Properties predicted by machine learning for known or invented materials (not simulated directly)

When KV4S2F4 (P-42m) is calculated with ML-r²SCAN, the shear modulus μ is 26 GPa.